Predictions of a model fitted to DFT for real and hypothetical materials.

ML-PBEsol+SOC gives LaPt3 in Pm-3m a ρ(300 K) of 16.1 μΩ·cm.
ML-r²SCAN with HSE06 band edges predicts that PtSb on Si(001) (remark: this method failed a lab check) has an n-type SBH of 0.71 eV.
ML-DFT-r2SCAN gives Mg12MoIn6 in Pmmm a free-carrier plasma frequency of 3.69 eV.
ML-DFT-HSE06 gives Mo incorporated on the Sb sublattice in AgMnSbO5 in C2/c (remark: further charges may be stable) an E(1+/0) - E_VBM of 1.16 eV.
ML-r²SCAN+rVV10 with HSE06 band edges predicts that chalcopyrite MgGeP2(001) contacted by tetragonal WSi2(001) (remark: this method failed a lab check) has an n-type SBH of 1.26 eV.
ML-DFT-r2SCAN gives Pd8CuAg2 in Pm a bulk elastic modulus of 164 GPa.
an ML model of a dielectric-dependent hybrid+SOC predicts that β-Al0.5In0.5GaO3/β-Al1.25In0.5Ga0.25O3 on β-Al0.75In0.5Ga0.75O3(001) (remark: this method failed a lab check) has a conduction band offset ΔEc (positive if lower in the first layer) of 0.44 eV.
ML-DD-RSH-CAM gives a P vacancy defect in BeZnSi2P4 in I-4 (remark: further charges may be stable) an E(0/1-) - E_VBM of 1.33 eV.
ML-RPBE gives the (110) surface of NiFe2Se4 in C2/m an adsorption energy of atomic carbon at the GGA-RPBE level of 3.71 eV.
ML-r²SCAN+rVV10 gives monoclinic Ga2O3(100)/cubic CaO(100) (remark: this method failed a lab check) an interfacial work of separation of 0.79 J/m².
ML-DFT-r2SCAN predicts that the (310) surface of ZnGa2GeN4 in Cmc21 has an ionization energy of 5.62 eV.
ML-r²SCAN+rVV10 gives a V(100) contact to 1L-MoSi2N4 an unrelaxed separation energy per unit area of 1.22 J/m².
ML-r²SCAN+rVV10 with HSE06 band edges predicts that F on S's site in Pt2SnS6 in C2/m (remark: further charges may be stable) has an E(1+/0) - E_VBM of 1.04 eV.
ML-DFT-r2SCAN gives the (110) surface of Pd2TiGe in Fm-3m an E_ads(H) from r2SCAN of -0.64 eV.
ML-DFT-r2SCAN predicts that Zr6Co2Ir in Amm2 has a bulk elastic modulus of 124 GPa.
ML-HSE06+SOC predicts that MgSSe (Se fraction 0.5)/GaAsSb (Sb fraction 0.1875) on a (001) InP substrate (remark: this method failed a lab check) has a valence band offset ΔEv (positive if lower in the second layer) of -2.21 eV.
ML-r²SCAN+rVV10 predicts that bilayer ZnMnCl4 (remark: this method failed a lab check) has a work of adhesion of 0.206 J/m².
ML-DFT-r2SCAN gives the (100) surface of Ba2Ir in Pnma an E_vac − EF of 2.12 eV.
ML-r²SCAN+U+rVV10 predicts that KCo(SeO4)2 in P-1 has a shear modulus μ of 25.5 GPa.
ML-DFT-r2SCAN gives the (111) surface of VRh2Zn in Pmmm a surface energy γ of 2.17 J/m².
ML-BEEF-vdW, on RPBE's structures predicts that the (111) surface of SrSc12In3 in Pm-3m has a BEEF-vdW adsorption energy of OH of -2.71 eV.
ML-DFT-HSE06 gives AuTaO3 in C2/m a predicted energy gap of 2.54 eV.
an ML model of the study of a defect (r²SCAN, against HSE06's band edges) predicts that the Co interstitial in PdSi64 in P-43m (remark: further charges may be stable) has a formation energy of the defect with the Fermi level at mid-gap, under growth conditions that favour it of 2.26 eV.
ML-r²SCAN+rVV10 gives Y2Te3 in Immm (remark: without LO-TO splitting) an ω_max(Γ) of 179 cm-1.